Machine-learning estimates, not calculations

| Crystal | Symmetry | Case | Method | Remark | Result |
|---|---|---|---|---|---|
| 2H-WSe2 | P63/mmc | complex of substitutional Hf on the W sublattice and Mn in place of one W atom | surrogate HSE06 | shallow levels aren't counted | thermodynamic 0/-1 level above the valence band 0.25 eV |
| 2H-WS2 | - | Se occupying one S site as a nearest neighbour of Re at a site normally held by W | surrogate HSE06 | shallow levels aren't counted | transition level for +1/0 relative to the VBM 1.02 eV |
| wurtzite ZnO | P63mc | nearest-neighbor pair of interstitial O and C at an O site | ML-estimated HSE06 | shallow levels aren't counted | 0/-1 thermodynamic level (from VBM) 2.29 eV |
| monoclinic HfO2 | - | O monovacancy immediately neighbouring substitutional P on the O site | estimated HSE06 | shallow levels aren't counted | transition level above valence band (+5/+3) 1.82 eV |
| β-Ga2O3 | - | nearest-neighbor pair of an O interstitial and a S atom occupying an O site | ML-predicted HSE06 | shallow levels aren't counted | transition level above valence band (+5/+4) 0.45 eV |
| 4H-SiC | - | Ga occupying one C site and the Ga_Si substitutional defect side by side | ML-HSE06 | shallow levels aren't counted | ε(0/-1) − E_V 1.4 eV |
| beta-Si3N4 | P63/m | Si substituting for N beside a Cd_Si substitution | surrogate HSE06 | shallow levels aren't counted | +3/+2 level relative to the VBM 0.78 eV |
| zinc-blende CdTe | F-43m | Ti atom occupying a Cd site paired with a vacant Cd site | surrogate HSE06 | shallow levels aren't counted | +2/0 thermodynamic level (from VBM) 0.08 eV |
| α-quartz SiO2 | P3221 | nearest-neighbor pair of substitutional Ga on the O sublattice and Be substituting for Si | ML-predicted HSE06 | shallow levels aren't counted | location of ε(+4/+3) above the valence band edge 0.12 eV |
| diamond-cubic Ge | - | Bi on a lattice site paired with the vanadium interstitial | surrogate HSE06 hybrid DFT | shallow levels aren't counted | charge-state transition level (2+/1+) referenced to the VBM 0.35 eV |
| wurtzite AlN | - | Ta substituting for Al and Ca on the Al sublattice side by side | ML-HSE06 | shallow levels aren't counted | (0/-1) level measured from the valence band maximum 4.88 eV |
| bixbyite In2O3 | - | Zn at an In site next to a Ni_i interstitial | surrogate HSE06 | shallow levels aren't counted | (+2/+1) level measured from the valence band maximum 0.06 eV |
| monoclinic ZrO2 | P21/c | Ge at a site normally held by Zr in the first coordination shell of Be on the Zr sublattice | ML-estimated HSE06 | shallow levels aren't counted | +1/0 thermodynamic level (from VBM) 0.77 eV |
| C | Fd-3m | Mg on C's site next to vanadium (V, which isn't a vacancy) on C's site | ML-estimated DFT-HSE06 | shallow levels aren't counted | acceptor ionization energy (0/−) 2.49 eV |
| cubic InP | F-43m | Fe on In's site next to a vacancy of P | ML-estimated HSE06 | shallow levels aren't counted | 0/-1 level, VBM-referenced 1.29 eV |
| c-Si | - | substitutional sulfur dopant complexed with vanadium at an interstitial site | ML-estimated DFT-HSE06 | shallow levels aren't counted | charge-state transition level (+1/0) referenced to the VBM 0.92 eV |
| Hf0.5Zr0.5O2 in hafnia's polar orthorhombic form, with Hf and Zr in alternate (001) planes | - | Ag_Hf-Mg_Hf complex | ML-predicted HSE06 | shallow levels aren't counted | position of the +1/0 level above the VBM 0.58 eV |
| zinc-blende ZnSe | - | Li substituting for Zn beside As replacing a Se atom | surrogate HSE06 | shallow levels aren't counted | 0/-1 charge-state transition energy above the VBM 0.78 eV |
| rutile SnO2 | - | Fe atom occupying a Sn site next to P on the O site | ML-HSE06 | shallow levels aren't counted | transition level above valence band (0/-1) 2.55 eV |
| wurtzite GaN | P63mc | Re on the Ga sublattice directly beside Hf on the Ga sublattice | estimated HSE06 | shallow levels aren't counted | transition level above valence band (+1/0) 2.54 eV |
| α-Al2O3 | - | Li substituting for Al paired with a missing Al atom | ML-estimated HSE06 | shallow levels aren't counted | ε(+2/+1) above the valence band maximum 0.47 eV |
| fluorite CaF2 | - | W_Ca substitution paired with an extra, interstitial beryllium atom | surrogate HSE06 | shallow levels aren't counted | position of the -1/-2 level above the VBM 8.8 eV |
| zinc-blende GaP | - | Ti_Ga-Y_Ga pair | surrogate HSE06 | shallow levels aren't counted | +1/0 level, VBM-referenced 1.04 eV |
| hafnon (HfSiO4) | - | complex of a Sn_Si substitution and Y at a Hf site | ML-predicted HSE06 | shallow levels aren't counted | 0/-1 thermodynamic level (from VBM) 0.55 eV |